{"formula": "amorphous La84Mg16 oxynitride with 19% N", "xc": "ML-r²SCAN", "remark": "a learned potential made the glass", "ε_s": 26.6}
{"formula": "MnTi4C2", "sg": "Cmcm, orthorhombic", "xc": "ML-r²SCAN", "predicted VBM–CBM gap [eV]": 0.00}
{"formula": "MgSiTeO6", "sg": "P-31c, trigonal", "xc": "ML-r²SCAN", "m_h [mₑ]": 5.2}
{"formula": "amorphous Si57Hf38Y5 oxide", "xc": "ML-r2SCAN+rVV10", "remark": "a learned potential made the glass", "formation energy relative to the pure elements [eV atom⁻¹]": -3.26}